Hf2Rh2InSb in Pm
functional: ML-DFT (r2SCAN)
hole effective mass along the c axis: 0.81 mₑ

NbPO4 in Pnma
functional: ML-r2SCAN+U
hole effective mass along the c axis: 7.8 mₑ

SnTb₂(SO₃)₂Br₂ in Pna2₁
functional: ML-DFT (r2SCAN)
hole effective mass along the c axis: 3.2 mₑ

NaTcO4 in I41/a
functional: ML-DFT (r2SCAN)
hole effective mass along the c axis: 9.3 mₑ

Rb₂BaSnSe₄ in I4̄2m
functional: ML-r2SCAN+rVV10
hole effective mass along the c axis: 2.16 mₑ

SiSnC₃ in P1
functional: ML-DFT (r2SCAN)
hole effective mass along the c axis: 0.68 mₑ

Ca₄In₆Se₁₃ in P6₃/mmc
functional: ML-r2SCAN+rVV10
hole effective mass along the c axis: 9.8 mₑ

ZnBe₂P₂ in P3̄m1
functional: ML-DFT (r2SCAN)
hole effective mass along the c axis: 0.65 mₑ